# Values estimated by a neural network for known or invented materials (not simulated directly)

1. orthorhombic cobalt digermanide (201) on a cubic cadmium sulfide (100) substrate, coincidence cell 2: ML-r²SCAN+rVV10 with HSE06 band edges (remark: this method failed a lab check) φ_Bn 0.56 eV
2. body-centered cubic vanadium (110) on an orthorhombic distrontium silicide (001) substrate: ML-r²SCAN+rVV10 with HSE06 band edges (remark: this method failed a lab check) φ_Bn 0.23 eV
3. trigonal platinum diselenide (0001) on a wurtzite-derived Zn2PN3 (100) substrate: ML-r²SCAN+rVV10 with HSE06 band edges (remark: this method failed a lab check) φ_Bn 3.24 eV
4. hexagonal Pt2B (10-10) on a tetragonal silver indium selenide (101) substrate: ML-r²SCAN+rVV10 with HSE06 band edges (remark: this method failed a lab check) φ_Bn 0.11 eV
5. cubic YPt3 (100) on a cubic Li2AgSb (100) substrate: ML-r²SCAN+rVV10 with HSE06 band edges (remark: this method failed a lab check) φ_Bn 1.03 eV
6. 3C-Ag (111) on an orthorhombic PtGeSe (010) substrate: ML-r²SCAN+rVV10 with HSE06 band edges (remark: this method failed a lab check) φ_Bn 0.26 eV
7. orthorhombic Pt3Ge2 (100) on a rhombohedral yttrium oxyfluoride (0001) substrate: ML-r²SCAN+rVV10 with HSE06 band edges (remark: this method failed a lab check) φ_Bn 3.56 eV
8. Fm-3m Cu(111) on R-3m NaTmS2(10-14): ML-r²SCAN+rVV10 with HSE06 band edges (remark: this method failed a lab check; 4f levels left out) φ_Bn 0.78 eV
9. cubic LaZn (110) on a trigonal gallium phosphate (0001) substrate: ML-r²SCAN+rVV10 with HSE06 band edges (remark: this method failed a lab check) φ_Bn 1.34 eV
10. hexagonal tungsten mononitride (0001) on a γ-Sr2GeSe4 (010) substrate, coincidence cell 3: ML-r²SCAN+rVV10 with HSE06 band edges (remark: this method failed a lab check) φ_Bn 0.53 eV
11. body-centered cubic niobium (110) on a cubic barium sulfide (100) substrate: ML-r²SCAN+rVV10 with HSE06 band edges (remark: this method failed a lab check) φ_Bn 0.08 eV
12. I4/mcm CuAl2(211) on Fd-3m ZnRh2O4(111): ML-r²SCAN+rVV10 with HSE06 band edges (remark: this method failed a lab check) φ_Bn 0.81 eV
13. L12 trinickel silicide (100) on a hexagonal zinc oxide (11-20) substrate: ML-r²SCAN+rVV10 with HSE06 band edges (remark: this method failed a lab check) φ_Bn 0.12 eV
14. Pm-3m PrB6(111) on Fm-3m MgO(100): ML-r²SCAN+rVV10 with HSE06 band edges (remark: this method failed a lab check; 4f levels left out) φ_Bn 3.06 eV
15. fcc copper (110) on an orthorhombic PdP2O6 (010) substrate: ML-r²SCAN+rVV10 with HSE06 band edges (remark: this method failed a lab check) φ_Bn 2.07 eV
16. hexagonal palladium monotelluride (10-10) on a B1 magnesium oxide (100) substrate: ML-r²SCAN+rVV10 with HSE06 band edges (remark: this method failed a lab check) φ_Bn 4.87 eV
17. fcc copper (110) on a rhombohedral RbLuSe2 (10-14) substrate: ML-r²SCAN+rVV10 with HSE06 band edges (remark: this method failed a lab check) φ_Bn 0.77 eV
18. Fm-3m Ag(111) on Fm-3m Ar(100): ML-r²SCAN+rVV10 with HSE06 band edges (remark: this method failed a lab check) φ_Bn 3.56 eV
19. trigonal nickel ditelluride (0001) on an orthorhombic silicon disulfide (010) substrate: ML-r²SCAN+rVV10 with HSE06 band edges (remark: this method failed a lab check) φ_Bn 1.54 eV
20. hexagonal magnesium (10-10) on a cubic lithium bromide (100) substrate: ML-r²SCAN+rVV10 with HSE06 band edges (remark: this method failed a lab check) φ_Bn 2.33 eV
21. rhombohedral titanium(III) oxide (0001) on a monoclinic scandium tantalate (11-1) substrate: ML-r²SCAN+rVV10 with HSE06 band edges (remark: this method failed a lab check) φ_Bn 0.99 eV
22. cubic SrMg (110) on a tetragonal lutetium phosphate (110) substrate: ML-r²SCAN+rVV10 with HSE06 band edges (remark: this method failed a lab check) φ_Bn 2.13 eV
23. cubic calcium (100) on a rhombohedral RbTbSe2 (10-14) substrate, coincidence cell 2: ML-r²SCAN+rVV10 with HSE06 band edges (remark: this method failed a lab check; 4f levels left out) φ_Bn 0.13 eV
24. cubic calcium (100) on a tetragonal lanthanum copper oxyselenide (101) substrate: ML-r²SCAN+rVV10 with HSE06 band edges (remark: this method failed a lab check) φ_Bn 0.60 eV